Estimates for ideal, clean interfaces

1. BeO(101̄0) [P6₃mc] covered by PrBr₃(112̄0) [P6₃/m]: ML-r²SCAN+rVV10 work of separation 0.21 J/m²